Machine-learning estimates for materials that may not exist (not simulated directly)

| compound | symmetry | system | functional | activation energy for migration [eV] |
|---|---|---|---|---|
| orthorhombic Bi2Se3 | #62 | Se vacancy migration, ion charge: -2, path: the easiest | ML-HSE06 on a learned potential's paths | 0.67 |
| trigonal ZrTi2C3 | #164 | interstitial C diffusion, path: the easiest | ML-r2SCAN on a learned potential's paths | 0.56 |
| cubic Sr32RhSn16 | #229 | interstitial Sn diffusion, path: the easiest | ML-r2SCAN on a learned potential's paths | 0.87 |
| Th5NiBi3 | P63/mcm | Th migration by the vacancy mechanism, path: the easiest | ML-r2SCAN+rVV10 on a learned potential's paths | 1.27 |
| cubic Y2AlScO6 | #225 | O vacancy migration, ion charge: -2, path: the easiest | ML-HSE06 on a learned potential's paths | 0.40 |
| HfS2 | P6/mmm | S migration by the interstitial mechanism, path: the easiest | ML-r2SCAN on a learned potential's paths | 0.69 |
| orthorhombic ScAlSi | #62 | Sc vacancy migration, path: the easiest | ML-r2SCAN on a learned potential's paths | 2.14 |
| orthorhombic ScTi4N6 | #63 | interstitial N diffusion, path: the easiest | ML-r2SCAN on a learned potential's paths | 1.24 |
| ScGa7Sb8 | F-43m | Sc migration by the interstitial mechanism, charge: 3, path: the easiest | ML-r2SCAN+rVV10 on a learned potential's paths | 1.09 |
| cubic Nd3AsSe3 | #214 | As vacancy migration, ion charge: 3, path: the easiest | ML-HSE06 on a learned potential's paths | 2.08 |
| rhombohedral Mg2Ti7O16 | #148 | Mg vacancy migration, ion charge: 2, path: the easiest | ML-HSE06 on a learned potential's paths | 1.14 |
| hexagonal BaAuGe | #194 | Ba vacancy migration, path: the easiest | ML-r2SCAN+rVV10 on a learned potential's paths | 1.24 |